* Ti3TaN4 (C2): ML-DFT-r2SCAN average linear thermal expansivity at T = 300 K 6.9 10⁻⁶/K
* KYO2 (Cmcm): ML-DFT-r2SCAN (remark: without LO-TO splitting) maximum zone-center phonon frequency (no LO-TO splitting) 523 cm-1
* Co in hcp Co at 600 K: ML-DFT-r2SCAN Gibbs free energy of grain boundary segregation -0.10 eV
* Ag(Hf2)4 (Ima2): ML-DFT-r2SCAN predicted bandgap energy 0.00 eV
* amorphous As10Se49Te41: ML-DFT-r2SCAN (remark: a learned potential made the glass) εs 22.1
* Fe2ON (C2/c): ML-DFT-r2SCAN E_f -0.62 eV/atom
* Th2N2Te (101) deposited on SiC2N4 (110): ML-r²SCAN+rVV10 with HSE06 band edges valence band step from SiC2N4 to Th2N2Te 2.54 eV
* non-crystalline indium-barium-tellurium-sulfur (6 at.% In, 5 at.% Ba, 84 at.% Te and 5 at.% S): ML-r²SCAN+rVV10 (remark: a learned potential made the glass) Young's modulus (Y) 20.6 GPa
* CaNiGaO6 (P312): ML-r²SCAN+U G 60 GPa
* Li2CsTaSe4(100) (P-42m): ML-DFT-r2SCAN ionization potential 5.12 eV
* ordered SrZn2.5Cd1.5S5 (P-42m), 300 K: ML-DFT-r2SCAN isotopically pure lattice thermal conductivity 2.92 W/m·K
* InGaAs (In fraction 0.0625)/AlP heterojunction on AlAs0.625P0.375(001): ML-HSE06 + spin-orbit coupling (remark: this method failed a lab check) conduction band step from In0.0625Ga0.9375As to AlP -0.32 eV
* Y2HfO5(310) (Cmcm), from the bulk band edges: ML-DFT-r2SCAN ionization potential 5.97 eV
* MgFe3O4 (Pmn21), O vacancy: ML-r²SCAN with HSE06 band edges (remark: further charges may be stable) (1-/0) acceptor level above the valence band 2.10 eV
* GeTa(PO4)3 (P1): ML-DFT-HSE06 ion-clamped dielectric constant 2.84
* In2AsP (001) contacted by MnNi3: ML-DFT-r2SCAN interfacial energy σ 1.05 J/m2
* I41/amd Sn(101) on R-3m CaCN2(01-12): ML-r²SCAN+rVV10 with HSE06 band edges (remark: this method failed a lab check) n-type Schottky barrier 2.75 eV
* non-crystalline Na31Y15.7Ta4.1O49.2: ML-r²SCAN+rVV10 (remark: a learned potential made the glass) ΔE_form -2.74 eV/atom
* amorphous Co80Si10Ti10 oxide: ML-r²SCAN+rVV10 (remark: a learned potential made the glass) Young's modulus (Y) 103 GPa
* SiGe (110) contacted by NiSb2: ML-DFT-r2SCAN interfacial energy σ 0.71 J/m2
* non-crystalline Nb25.1Zr4.1O70.8: ML-r²SCAN+rVV10 (remark: a learned potential made the glass) ΔE_form -2.94 eV/atom
* Ca15RuO16 (P1): ML-DFT-HSE06 predicted bandgap energy 3.31 eV
* Sc4NbMn5 (P4/mmm): ML-DFT-r2SCAN Drude plasma energy ħΩ_p 3.43 eV
* amorphous Ti63Bi30Zr7 oxide: ML-r²SCAN+rVV10 (remark: a learned potential made the glass) mass density ρm 5.82 g/cm3